Approximate values from a learned model for known or invented materials (not first-principles results):

- 1L-GaSe/PtTe interface: ML-r²SCAN+rVV10 unrelaxed work of separation W_sep 0.28 J m-2
- 1L-ZrS3/ZrTe2 interface: ML-r²SCAN+rVV10 unrelaxed work of separation W_sep 0.27 J m-2
- 1L-GeS/Pt(111) interface: ML-r²SCAN+rVV10 unrelaxed work of separation W_sep 2.30 J m-2
- 1L-Bi2Te3/ZrTe2 interface: ML-r²SCAN+rVV10 unrelaxed work of separation W_sep 0.25 J m-2
- 1L-MoSi2N4/Ru(10-11) interface: ML-r²SCAN+rVV10 unrelaxed work of separation W_sep 0.62 J m-2
- 1L-WSSe (Se side down)/Y(10-10) interface: ML-r²SCAN+rVV10 unrelaxed work of separation W_sep 1.39 J m-2
- 1L-MoSe2/Mg(10-10) interface: ML-r²SCAN+rVV10 unrelaxed work of separation W_sep 0.55 J m-2
- 1L-antimonene/CuZn(110) interface: ML-r²SCAN+rVV10 unrelaxed work of separation W_sep 0.89 J m-2